Estimates for ideal, clean interfaces

Ni₃Se₂(10-11) (R32) deposited on KHoS₂(10-14) (R-3m); ML-estimated r²SCAN+rVV10 (remark: this method failed a lab check: work of separation); ideal work of separation (W_sep): 0.96 J m⁻²